Crystal & Theory & Free energy of solute segregation to grain boundaries [eV] \\
\hline
In in Rh at 600 K & ML-DFT-r2SCAN & -0.53 \\